NaAsS2(11-26) surface in #148 (from the bulk band edges) was studied in ML-r2SCAN+rVV10, where its ionization energy equals 5.5 eV.
Within ML-r2SCAN+rVV10, non-crystalline (Ga2O3)0.259(SnO2)0.519(In2O3)0.222 (remark: a learned potential made the glass) is found to have a formation energy per atom (E_form) of -1.8 eV atom⁻¹.
Within ML-r2SCAN+rVV10, an isolated Te impurity in As in #166 is found to have an enthalpy of dissolution of the solute from its elemental form of 0.4 eV.
Within ML-r2SCAN+rVV10 with HSE06 band edges, Pm-3m KMnF3(111) on P63mc CdSe(10-10) is found to have a VBM of the film relative to the substrate of -0.9 eV.
Within ML-r2SCAN+rVV10, C11H12Cl2N6O in #2 is found to have a conduction-band effective mass of 7 m₀.
LaRh2Si2 in P4/nmm was studied in ML-r2SCAN meta-GGA, where its K0 equals 154 GPa.
non-crystalline (SrO)0.426(SiO2)0.391(Al2O3)0.136(Y2O3)0.047 was studied in ML-r2SCAN meta-GGA (remark: a learned potential made the glass), where its formation energy per atom (ΔEf) equals -3.2 eV atom⁻¹.
A neutral missing O atom in LaLiGeO4 in #60 (O-rich) was studied in ML-r2SCAN meta-GGA, where its defect formation enthalpy ΔHf equals 4.0 eV.